Predictions of a model fitted to DFT for materials that may not exist.

Crystal, Space group, Case, Method, Remark, Result
In₆S₇ (hexaindium heptasulfide), "P2₁/m, no. 11", "P_{S}, in the growth that favours it most", ML-r²SCAN with HSE06 band edges, further charges may be stable, defect formation enthalpy with the Fermi energy at midgap 0.56 eV
KZn₂, "P6₃/mmc, no. 194", -, ML-r2SCAN, -, resistivity ρ at 300 K 34.7 uOhm cm
BI₂Br, "P4₂/nmc, no. 137", -, ML-r²SCAN+rVV10, -, hole effective mass 1.98 m0
Pt₃Ga₂, "R3̄m, no. 166", -, ML-r2SCAN, -, bulk modulus B_0 185 GPa
amorphous Si₀.₄₇Al₀.₃₂Ta₀.₂₁O₁.₉₄, -, -, ML-r2SCAN, a learned potential made the glass, energy of formation (E_form) -2.96 eV per atom
monolayer SnO on Re(0001), -, -, ML-r²SCAN+rVV10 with HSE06 band edges, this method failed a lab check, n-type Schottky barrier height 1.59 eV
MgMnB₁₄(001), "Imma, no. 74", from the bulk band edges, ML-HSE06, -, IP 5.24 eV
Ag₃Sn on AlGaSb₂ (001), -, -, ML-r2SCAN, -, interfacial energy γ 0.53 J/m^2
amorphous Ta₀.₇₃Si₀.₂₇, -, -, ML-r2SCAN, a learned potential made the glass, gravimetric density 13.78 g/cc
Pd4Pt4Al, I4/mmm, (103) surface, ML-r2SCAN, -, electron work function 4.98 eV
BaLaGe4N7, P63mc, -, ML-r2SCAN, -, ε_∞ (r2SCAN) 5.67
"amorphous SiO₂/HfO₂ with a mixed-oxide dipole layer (75% Dy, 25% Zr)", -, -, ML-r2SCAN, a learned potential made the glass; this method failed a lab check; the HfO2 is largely crystalline, V_th shift -0.311 V